Estimates, from a fitted model

Columns: ML-estimated band gap [eV]; ML-estimated Debye temperature [K]; ML-estimated ΔH_f [eV/atom]; ML-estimated Young's modulus [gigapascals]; ML-estimated thermal conductivity [W/(m K)]
ZnAg<sub>2</sub>GeS<sub>4</sub> 2.54 250 -0.49 56 0.74
Mo<sub>0.69</sub>W<sub>0.31</sub>S<sub>0.46</sub>O<sub>1.54</sub> 1.47 410 -1.79 189 17
Sr0.1Ba0.9Zr2F10 8.06 250 -4.05 41.5 1.4
Ba<sub>2</sub>LaInS<sub>5</sub> 3.00 250 -2.00 64 0.9
AgPSe<sub>2</sub> 1.89 180 -0.14 37.6 0.76
YTeBO<sub>2</sub> 2.80 240 -2.59 47.1 4.4
Sn<sub>3</sub>NS<sub>4</sub>Br 1.98 210 -0.48 47.0 1.8
FeAsP 0.22 600 -0.40 313 13
Ba<sub>1.7939</sub>Sr<sub>0.0181</sub>H<sub>2.618</sub>Br 3.08 230 -1.21 45.6 1.8
Si<sub>0.76</sub>Ge<sub>0.24</sub>C 2.86 980 -0.26 425 130
GeS<sub>1.22</sub>Se<sub>0.78</sub> 2.78 200 -0.41 29.7 3.4
RbCaInO<sub>3</sub> 3.96 360 -2.29 108 3.3
Ni<sub>3</sub>Gd<sub>2</sub>Se<sub>6</sub>O<sub>18</sub> 4.06 350 -1.56 87 2.1
K<sub>2</sub>RbSb<sub>3</sub>In<sub>2</sub> 0.70 150 -0.42 22.0 1.0
Cd12Si17(N4O29)2 4.32 400 -2.05 85 2.0
CsCaSb3TeO12 3.32 370 -1.84 116 3.1